Surrogate-model predictions

Calculations on Al substituting for Hf directly beside substitutional P on the O site in HfO2 (space group Pca21) with ML-HSE06 (remark: shallow levels aren't counted) yield a thermodynamic charge transition level (+4/+2) from the valence band of 2.42 eV.
Calculations on the As interstitial carrying total charge -1 in SiC (3C) with ML-predicted HSE06 yield a migration barrier of 1.95 eV.